Surrogate-model predictions

Within ML-DFT-HSE06, Co on Si's site next to S on Si's site in 4H-SiC (space group P63mc) is found to have an E_bind (Co_{Si}^{-2} + S_{Si}^{0} → (Co_{Si}-S_{Si})^{-2}, energy released on pairing) of 0.51 eV. A defect pair of a substitutional rhenium impurity at the zirconium site and a substitutional titanium impurity at the zirconium site in m-zirconia was studied in ML-DFT-HSE06, where its E_bind (Re_{Zr}^{-1} + Ti_{Zr}^{-1} → (Re_{Zr}-Ti_{Zr})^{-2}, energy released on pairing) equals 0 eV. A defect pair of a substitutional iron impurity at the indium site and a substitutional hafnium impurity at the indium site in c-indium oxide was studied in surrogate DFT-HSE06, where its E_bind (Fe_{In}^{+1} + Hf_{In}^{+1} → (Fe_{In}-Hf_{In})^{+2}, energy released on pairing) equals -0.19 eV. Within ML-DFT-HSE06, a defect pair of a carbon interstitial defect and a chlorine interstitial defect in diamond cubic silicon (space group Fd-3m) is found to have an E_bind (E_F at the CBM, energy released on pairing) of 2.23 eV. Within estimated DFT-HSE06, a defect pair of a substitutional lithium impurity at the germanium site and a beryllium interstitial defect in zinc-blende SiGe (ordered alloy phase) is found to have an E_bind (E_F at midgap, energy released on pairing) of 1.81 eV. A defect pair of a substitutional potassium impurity at the gallium site and a substitutional rhenium impurity at the indium site in IGZO (space group P2/m) (ordered alloy phase) was studied in ML-estimated DFT-HSE06, where its E_bind (K_{Ga}^{-2} + Re_{In}^{+1} → (K_{Ga}-Re_{In})^{-1}, energy released on pairing) equals 0.82 eV. Within ML-DFT-HSE06, P on Al's site next to Si on Al's site in α-Al2O3 (space group R-3c) is found to have an E_bind (P_{Al}^{0} + Si_{Al}^{+1} → (P_{Al}-Si_{Al})^{+1}, energy released on pairing) of 0.38 eV. A defect pair of a substitutional strontium impurity at the silicon site and a potassium interstitial defect in alpha-quartz silica (space group P3221) was studied in ML-estimated DFT-HSE06, where its E_bind (neutral defects, energy released on pairing) equals 7.12 eV. As on Ge's site next to O on Ge's site in diamond-cubic Ge (space group Fd-3m) was studied in ML-estimated DFT-HSE06, where its E_bind (neutral defects, energy released on pairing) equals 1.05 eV. A defect pair of a substitutional palladium atom and a fluorine interstitial defect in diamond (carbon) was studied in ML-DFT-HSE06, where its E_bind (Pd_{C}^{0} + F_{i}^{-1} → (Pd_{C}-F_{i})^{-1}, energy released on pairing) equals 1.33 eV. Within estimated DFT-HSE06, a defect pair of a substitutional strontium impurity at the gallium site and an oxygen interstitial defect in wurtzite gallium nitride is found to have an E_bind (neutral defects, energy released on pairing) of 1.02 eV. As on Mo's site next to Mg on Mo's site in 2H-MoS2 (space group P63/mmc) was studied in estimated DFT-HSE06, where its E_bind (E_F at the CBM, energy released on pairing) equals -0.62 eV.